| crystal | space group | system | theory | remark | result |
|---|---|---|---|---|---|
| CrAs3O9 | P-6c2 | (11-20) facet | ML-r²SCAN+U | - | surface energy per unit area 0.79 J/m² |
| Mg3U4Te2O21 | I41/amd | - | ML-r2SCAN | - | hole effective mass mp* 4.7 m0 |
| P3121 GeO2(10-11) on top of F-43m ErAuSn(110) | - | - | ML-r²SCAN+rVV10 with HSE06 band edges | 4f levels left out | valence band offset of GeO2 with respect to ErAuSn -4.54 eV |
| KBa2ReN4 | P21 | at 300 K | ML-r2SCAN | - | isotopically pure κph 1.23 W/(m K) |
| junction between Ga0.875In0.125Sb and Ga0.3125In0.6875As on a (001) In0.35Ga0.65As substrate | - | - | ML-HSE06 + SOC | this method failed a lab check | conduction band offset of In0.6875Ga0.3125As with respect to In0.125Ga0.875Sb -0.79 eV |
| amorphous Si–Ta–Al–O–N (30.5 at.% Si, 4 at.% Ta, 2.2 at.% Al, 41.1 at.% O and 22.1 at.% N) | - | - | an ML model of a learned potential | - | dens. 3.29 g/cc |
| Rb2NbSe3 | C2/m | - | ML-HSE06 | - | predicted energy band gap 1.59 eV |
| Sc3Ni8Zn3Ga2 | Pm-3m | - | ML-r2SCAN | - | compression modulus 145 GPa |